Surrogate-model predictions

film of HfSi2(021) [Cmcm] on Ge(111) [Fd-3m] by surrogate r²SCAN+rVV10 (remark: this method failed a lab check: work of separation) => ideal work of separation 1.74 J/m²
Os(0001) on TiSi2(010) (C49 structure) by surrogate r²SCAN+rVV10 (remark: this method has passed no lab check, and failed one on pairs that react) => ideal work of separation 4.54 J/m²
film of Fe(110) [Im-3m] on KCl(110) [Fm-3m] by surrogate r²SCAN+rVV10 (remark: this method failed a lab check: work of separation) => ideal work of separation 0.45 J/m²
film of Ge4As2Te7(0001) [R-3m] on ZrCoBi(110) [F-43m] by surrogate r²SCAN+rVV10 => ideal work of separation 1.26 J/m²
film of TmAu(110) [Pm-3m] on CsCl(100) [Pm-3m] by surrogate r²SCAN+rVV10 (remark: this method failed a lab check: work of separation) => ideal work of separation 0.59 J/m²
film of HfO2(111) [Fm-3m] on CuAlS2(101) [I-42d] by surrogate r²SCAN+rVV10 => ideal work of separation 1.4 J/m²
film of TiAl3(001) [I4/mmm] on In(001) [I4/mmm] by surrogate r²SCAN+rVV10 => ideal work of separation 2.05 J/m²
P63/mmc Nb4AlC3(0001) on Fm-3m KF(100) by surrogate r²SCAN+rVV10 (remark: this method failed a lab check: work of separation) => ideal work of separation 0.39 J/m²
film of Cu3Al(100) [Pmmn] on V3Sn(110) [Pm-3n] by surrogate r²SCAN+rVV10 => ideal work of separation 4.09 J/m²
film of SrNb4O6(001) [P4/mmm] on KHoS2(0001) [R-3m] by surrogate r²SCAN+rVV10 (remark: this method failed a lab check: work of separation) => ideal work of separation 0.46 J/m²
Cmcm NiB(111) on Pnma CaSnO3(010) by surrogate r²SCAN+rVV10 (remark: this method failed a lab check: work of separation) => ideal work of separation 1.81 J/m²
film of Ni3Sn4(20-1) [C2/m] on NaScO2(10-11) [R-3m] by surrogate r²SCAN+rVV10 (remark: this method failed a lab check: work of separation) => ideal work of separation 0.82 J/m²
film of MoSi2(001) [I4/mmm] on HgPo(110) [Fm-3m] by surrogate r²SCAN+rVV10 => ideal work of separation 1.54 J/m²
film of AgScO2(01-12) [R-3m] on SiO2(001) [I-42d] by surrogate r²SCAN+rVV10 => ideal work of separation 2.31 J/m²
P63/mcm Hf5Al3N(10-10) on Fd-3m ZrMo2(100) by surrogate r²SCAN+rVV10 => ideal work of separation 3.95 J/m²
film of BaSiN2(010) [Cmce] on La2Zr2O7(110) [Fd-3m] by surrogate r²SCAN+rVV10 => ideal work of separation 0.67 J/m²
film of Os(10-11) [P6_3/mmc] on AgCoO2(0001) [P6_3/mmc] by surrogate r²SCAN+rVV10 (remark: this method failed a lab check: work of separation) => ideal work of separation 3.17 J/m²
Fd-3m LaRu2(100) on P4mm BaTiO3(110) by surrogate r²SCAN+rVV10 (remark: this method failed a lab check: work of separation) => ideal work of separation 1.75 J/m²
film of PdHg(111) [P4/mmm] on Bi2Te3(0001) [R-3m] by surrogate r²SCAN+rVV10 (remark: this method failed a lab check: work of separation) => ideal work of separation 0.94 J/m²
P6/mmm AlB2(10-11) on Pbcn CaB2O4(001) by surrogate r²SCAN+rVV10 (remark: this method failed a lab check: work of separation) => ideal work of separation 0.77 J/m²
film of VB(001) [Cmcm] on ThIr5(11-21) [P6/mmm] by surrogate r²SCAN+rVV10 => ideal work of separation 5.48 J/m²
P-6m2 LiPd(10-10) on Fd-3m MgRh2O4(100) by surrogate r²SCAN+rVV10 (remark: this method failed a lab check: work of separation) => ideal work of separation 2.96 J/m²
film of CaMg2Bi2(0001) [P-3m1] on CaCl2(100) [Pnnm] by surrogate r²SCAN+rVV10 => ideal work of separation 0.39 J/m²
film of InGaAs2(100) [P-4m2] [zincblende (110)] on LaYO3(001) [Pnma] by surrogate r²SCAN+rVV10 => ideal work of separation 1.47 J/m²